These calculated values have been blurred a little, so none is exact

| Compound | System | Method | Remark | Result |
|---|---|---|---|---|
| Hf0.5Zr0.5O2 in hafnia's polar orthorhombic form, with Hf and Zr in alternate (001) planes | La_Hf-Sc_Hf complex | approximate HSE06 | the host may rearrange around La_Hf–Sc_Hf(+2); the host may rearrange around La_Hf(+1); the host may rearrange around Sc_Hf(+1) | binding energy (positive if they attract) (La_Hf(+1) + Sc_Hf(+1) → La_Hf–Sc_Hf(+2)) 0.96 eV |
| 4H-SiC | Cl_C-Ti_Si pair | approximate HSE06 | - | stabilization energy of the pair in Cl_C(+1) + Ti_Si(0) → Cl_C–Ti_Si(+1) 1.71 eV |
| monoclinic HfO2 | single Zr atom replacing Hf directly beside a vacancy on the Hf sublattice | approximate HSE06 | the host may rearrange around Zr_Hf–v_Hf(0); the host may rearrange around v_Hf(0) | binding energy (positive if they attract) (Zr_Hf(0) + v_Hf(0) → Zr_Hf–v_Hf(0)) 0.2 eV |